Estimates, from a fitted model

Columns: ML-estimated band gap energy [electron volts]; ML-estimated mean atomic volume [Å³]; ML-estimated optical dielectric constant
NaGeTaSe5 (P-1, No. 2) | 1.34 25.4 8.0
CeOBiSe2 | 0.40 23.7 15.2
Bi4SnS3 | 0.34 27.7 21.3
Zn0.8Sn0.2Se | 2.03 24.3 7.3
Al2Se2.8O0.2 | 3.19 24.5 5.00
InSb0.1P0.9 | 1.12 26.2 10.2
Bi2Te2AsSI3 | 0.81 33.6 11.1
HgSb2Te4 | 0.37 31.4 32.9